Values estimated by a neural network for possibly hypothetical materials:

cubic AuPt₇ (Fm-3m) by ML-r2SCAN meta-GGA -> states at the Fermi level 1.42 per eV per atom
orthorhombic BiSn₂F (Amm2) by ML-r²SCAN+rVV10 -> states at the Fermi level 0.167 per eV per atom
cubic Ga₃W₃C (Fd-3m) by ML-r2SCAN meta-GGA -> states at the Fermi level 0.382 per eV per atom
orthorhombic Lu₂Si₇P (Pmn2₁) by ML-r2SCAN meta-GGA -> states at the Fermi level 0.216 per eV per atom
Nb3MnB8 (P3m1) by ML-r2SCAN meta-GGA -> states at the Fermi level 0.278 per eV per atom
orthorhombic Al₂Ni₅ (Cccm) by ML-r2SCAN meta-GGA -> states at the Fermi level 0.580 per eV per atom
CaYZnIn (P4mm) by ML-r2SCAN meta-GGA -> states at the Fermi level 0.510 per eV per atom
CsZrTe2 (R-3m) by ML-r2SCAN meta-GGA -> states at the Fermi level 0.508 per eV per atom
Y2Ta18FeCo3As7 (P63mc) by ML-r2SCAN meta-GGA -> states at the Fermi level 0.506 per eV per atom
orthorhombic Al₃Mg₁₃ (Amm2) by ML-r2SCAN meta-GGA -> states at the Fermi level 0.378 per eV per atom
cubic Co₅CuSe₈ (F-43m) by ML-r2SCAN meta-GGA -> states at the Fermi level 0.276 per eV per atom
orthorhombic Ti₃Fe₂Ge₆Ru (Amm2) by ML-r2SCAN meta-GGA -> states at the Fermi level 0.483 per eV per atom